Formula & Space group & Case & Method & Remark & Result \\
\hline
Ba3Y3Ge2SbO14 & P321 & neutral O vacancy, O-rich & ML-r2SCAN & - & formation enthalpy 3.79 eV \\
Bi$_3$Ni gate on a-HfO$_2$ & - & - & ML-r2SCAN & a learned potential made the glass & unrelaxed W$_{ad}$ 0.17 J m⁻² \\
C$_{11}$H$_{12}$O$_5$N$_2$ & F222, No. 22 & - & ML-r2SCAN+rVV10 & - & m$_e$* 6.2 m_0 \\
CaNiSn & P4/nmm, No. 129 & - & ML-HSE06 & - & estimated energy band gap 0.00 eV \\
titanium carbide in contact with gallium nitride (0001) & - & - & ML-r2SCAN & - & interface energy -0.69 J m⁻² \\
CsK$_5$Mg$_6$F$_{18}$ & C2/m, No. 12 & - & ML-r2SCAN+rVV10, averaged at 300 K & - & average hole effective mass 10.1 m_0 \\
V$_5$Ge$_3$ & I4/mcm, No. 140 & Va$_\text{V}^{0}$, vanadium-rich environment & ML-r2SCAN & - & formation enthalpy 1.72 eV \\
sodium fluoride (100) on barium stannate (110), coincidence cell 2 & - & - & ML-r2SCAN+rVV10 with HSE06 band edges & - & valence band offset of NaF with respect to BaSnO$_3$ -2.20 eV \\
AlH$_2$P$_3$O$_{10}$ & P2$_1$/c, No. 14 & (110) surface, from the bulk band edges & ML-HSE06 & - & ionization potential 9.67 eV \\
interface between copper(111) and zinc tungstate (010) (wolframite type) & - & - & ML-r2SCAN+rVV10 with HSE06 band edges & - & φ$_{Bn}$ 0.67 eV \\
ordered ZnTe$_{0.1875}$Se$_{0.5625}$S$_{0.25}$ & P2$_1$/c, No. 14 & (100) surface & ML-r2SCAN & - & ionization potential 5.80 eV \\
Zr$_{13}$Sc$_2$In$_{12}$Fe$_6$Se$_6$ & Cmm2, No. 35 & - & ML-r2SCAN & - & unscreened plasma frequency 1.73 eV \\
ScZn & Pm & - & ML-r2SCAN+rVV10 & - & formation energy from the elements -0.36 eV/atom \\
Ca$_2$(C$_2$)(CN$_2$) & C2/m, No. 12 & - & ML-r2SCAN & - & electronic dielectric permittivity ε$_{el}$ (r2SCAN meta-GGA) 3.65 \\
H$_{26}$C$_{37}$N$_6$Cl$_2$O$_5$ & P2$_1$, No. 4 & - & ML-r2SCAN+rVV10 & - & estimated energy band gap 2.04 eV \\
aluminum arsenide (110) with a zirconium monosulfide (001) overlayer & - & - & ML-r2SCAN+rVV10 with HSE06 band edges & this method failed a lab check & φ$_{Bn}$ 0.84 eV \\
ZrSeS & P-6m2 & S and Se on each other's sites, charge: 0 & ML-r2SCAN+rVV10 & - & swap energy ΔE$_{swap}$ for two nearby atoms -0.11 eV \\
Sr$_6$TeO$_3$S$_2$ & C2/m, No. 12 & - & ML-HSE06 & - & electronic dielectric constant 4.17 \\
Na3Be2MgP3 & Cmcm & (001) surface & ML-r2SCAN & - & ionization potential 2.27 eV \\
Cs$_6$Sr$_7$Mg$_3$Bi$_2$S$_{19}$ & Pnnm, No. 58 & - & ML-r2SCAN+rVV10 & - & shear modulus G 20.1 GPa \\
BaMn$_2$P$_4$ & I4/mmm, No. 139 & - & ML-r2SCAN & - & formation energy from the elements -0.66 eV/atom \\
emplectite (BiCuS$_2$) & - & Cu vacancy (v$_\text{Cu}$) diffusion, ion charge: 2, path: the easiest & ML-r2SCAN+rVV10 on a learned potential's paths & - & migration barrier E$_m$ 0.96 eV \\
ThMn$_3$Ga$_2$ & P6/mmm, No. 191 & (11$\bar{2}$1) surface & ML-r2SCAN & - & work function φ 3.87 eV \\
In$_4$Sn$_3$O$_{12}$ & P$\bar{1}$, No. 2 & Li$_\text{i}$ & an ML model of the study of a defect (r2SCAN, against HSE06's band edges) & further charges may be stable & defect formation energy at mid-gap under the most favorable growth conditions -0.62 eV \\
AgMg$_2$InSe$_4$ & Pmn2$_1$, No. 31 & v$_\text{Se}^{0}$, selenium-rich environment & ML-r2SCAN & - & formation enthalpy 2.78 eV \\
YCu4Zn4Ga4 & Fmm2 & - & ML-r2SCAN & - & shear modulus G 57 GPa \\
CdSe0.0625Te0.9375/Cd0.625Mg0.375Se0.0625Te0.9375 on CdTe(110) & - & - & ML-HSE06 + spin-orbit coupling & this method failed a lab check & conduction band offset of Cd$_{0.625}$Mg$_{0.375}$Se$_{0.0625}$Te$_{0.9375}$ with respect to CdSe$_{0.0625}$Te$_{0.9375}$ 0.32 eV \\
ScPd3 on InGaAs2(001) & - & - & ML-r2SCAN & - & interface energy 0.45 J m⁻² \\
K$_2$MnF$_4$·2H$_2$O & I$\bar{4}$2m, No. 121 & - & ML-HSE06 & - & estimated energy band gap 5.31 eV \\
scandium digermanate & C2/m, No. 12 & v$_\text{O}^{0}$, oxygen-rich environment & ML-r2SCAN & - & formation enthalpy 3.36 eV \\
NbCoTe$_4$ in bilayer form & - & - & ML-r2SCAN+rVV10 & this method failed a lab check & energy per unit area required to separate the layers 0.365 J m⁻² \\
Sr$_2$HfO$_4$ & Pbam, No. 55 & (041) surface, from the bulk band edges & ML-HSE06 & - & ionization potential 5.17 eV \\